ML estimates for known or invented materials:

Tl(0001) on LiCl(001) (rock salt structure) | ML-r²SCAN+rVV10 (remark: this method failed a lab check) | work of interfacial separation per unit area: 0.25 J/m^2
Zr₂N₂S(0001) (P6₃/mmc)/BaHfN₂(001) (P4/nmm) stack | ML-r²SCAN+rVV10 with HSE06 band edges | valence band step from BaHfN₂ to Zr₂N₂S: -1.01 eV
triclinic Cd₂FeTeO₆ (P1) | ML-r²SCAN+U | hole eff. mass: 12.4 m_e
tetragonal AgHg₂AlSe₄ (I4̄2m) | ML-r²SCAN and r²SCAN+rVV10 | ε_s: 16.7